Estimates, from a fitted model

# ML-estimated Young modulus [GPa]; ML-estimated thermal conductivity λ [W/(m K)]; ML-estimated atomic volume [Å³]; ML-estimated formation enthalpy per atom [eV per atom]; ML-estimated melting point T_m [K]
Mg0.98Zn0.02O: 310, 27.9, 9.28, -3.10, 2829
Nb0.7Pd0.3: 160, 22.3, 16.88, -0.18, 1806
SmScAs: 120, 6.6, 23.2, -1.25, 2080
Ti0.69W0.31C: 520, 26.5, 10.26, -0.76, 3085
BaNi2As1.9P0.1: 77, 13.6, 20.0, -0.73, 1418
Ta7V6 (R-3m): 140, 24.9, 16.15, -0.04, 2361
EuNa3S9Zr3: 55, 1.16, 23.2, -1.78, 1354
Ti0.84W0.16C: 490, 29.7, 10.34, -0.86, 3160
TiB1.8715Si0.0985: 533, 71, 8.86, -1.03, 3247
Nb2V3: 100, 17.8, 15.60, -0.06, 2098
Zr0.97Y0.03O1.971 (P42/nmc): 210, 4.86, 11.31, -3.80, 2542
NbCoSb: 180, 10.4, 17.30, -0.32, 1763
BaLu2O4: 170, 2.51, 15.05, -3.64, 2370
Ag0.2Cd0.8: 48, 93, 20.5, -0.03, 625
ZnTiZr2Sb2: 160, 9.5, 20.2, -0.74, 1787
TaVCr2O8 (P4_2/mnm): 250, 4.56, 10.65, -2.59, 2009
Nb0.95V0.05C0.87: 450, 32.0, 11.49, -0.70, 3179
Ti0.8Mo0.2C: 490, 27.8, 10.31, -0.83, 3105
Ti0.54Mo0.22V0.2376Fe0.0024C: 470, 21.8, 10.03, -0.71, 2814
LaBe2: 80, 15.9, 18.33, -0.01, 1440
Fe2.4Ge1.6N0.86: 190, 6.2, 11.78, -0.14, 1209
In0.73Sb0.27: 42, 17.6, 27.4, -0.05, 494
Li3Mg3InN4: 180, 6.6, 11.04, -0.75, 1516
Zr0.48Hf0.52C0.97: 420, 34.5, 12.89, -1.09, 3783